# ML estimates for possibly hypothetical materials (not simulated directly)

We ran ML-r2SCAN+U+rVV10 on Rb2PbCuCl6 in Fm-3m and found that its energy of formation including the spin-orbit interaction is -1.53 eV atom⁻¹.